Surrogate-model predictions

estimated r2SCAN+rVV10 predicts that Cmc2₁ BaMgF₄(010) with a P6₃/mmc Be(10-11) overlayer (remark: this method failed a lab check: work of separation) has a work of interfacial separation of 0.58 J/m2.